Estimated by a model fitted to DFT

With ML-estimated HSE, we obtain for Cd at the Hf position complexed with a C interstitial in baddeleyite-type HfO₂ (remark: shallow levels aren't counted) a transition level above valence band (0/-1) of 3.47 eV.